Values estimated by a neural network for real and hypothetical materials (not calculations).

ML-r2SCAN+rVV10 run on AlGaNa2Te4 (#121) finished: bulk modulus B0 = 27 GPa
ML-HSE06 + SOC run on In0.5Al0.1875Ga0.3125As/Hg0.1875Cd0.8125Se heterostructure, coherently strained to (001)-oriented AlSb (remark: this method failed a lab check) finished: CBO (Hg0.1875Cd0.8125Se relative to In0.5Al0.1875Ga0.3125As) = -0.1 eV
ML-r2SCAN meta-GGA run on Cu3O6Y (#12), Vac_O⁰ defect, O-rich finished: formation energy = 1.2 eV
ML-r2SCAN meta-GGA run on Rh on AlSb(001) finished: specific interfacial energy = -1.5 J/m²
ML-r2SCAN meta-GGA run on CSb2Ta2(10-10) (#164) finished: electron work function = 4.5 eV
ML-r2SCAN meta-GGA run on AlBC4CoMo14(30-1) (#5) finished: surface energy = 2.9 J/m²
ML-r2SCAN+rVV10 with HSE06 band edges run on AgInSe4Sr2 (#8), Vac_In defect (remark: further charges may be stable) finished: transition level ε(+/0) measured from the VBM = 0.1 eV
an ML model of a dielectric-dependent hybrid + SOC run on KTa0.25Nb0.75O3/K0.5Na0.5NbO3 on BiLuO3(001) (remark: this method failed a lab check) finished: VBO (KTa0.25Nb0.75O3 relative to K0.5Na0.5NbO3) = 0.0 eV
ML-HSE06 + SOC run on In0.9375Al0.0625As0.9375Sb0.0625/In0.1875Al0.8125As0.8125Sb0.1875 heterostructure, coherently strained to (001)-oriented In0.375Al0.625As (remark: this method failed a lab check) finished: CBO (In0.1875Al0.8125As0.8125Sb0.1875 relative to In0.9375Al0.0625As0.9375Sb0.0625) = 1.0 eV
ML-HSE06 hybrid DFT run on Au6Cd3P4S12 (#146), Vac_Au defect (remark: further charges may be stable) finished: transition level ε(0/−) measured from the VBM = 0.2 eV
ML-r2SCAN meta-GGA run on AlPdTa (#216), Vac_Pd⁰ defect, Pd-rich finished: formation energy = 3.9 eV
ML-r2SCAN+rVV10 run on bilayer TiSiTe (remark: this method failed a lab check) finished: work of adhesion (Wad) = 0.46 J/m²